{"compound": "InSe(0001) [P6₃/mmc]/CaZn₂P₂(101̄1) [P3̄m1] interface, coincidence cell 2", "method": "ML-r2SCAN+rVV10 with HSE06 band edges", "band offset VBM(InSe) − VBM(CaZn₂P₂) [eV]": -1.45}